Approximate values from a learned model for real and hypothetical materials (not simulated directly)

TiSe2(0001) (P-3m1)/SiO2(110) (I-42d) Schottky contact by ML-r2SCAN+rVV10 with HSE06 band edges (remark: this method failed a lab check) => electron barrier 3.45 eV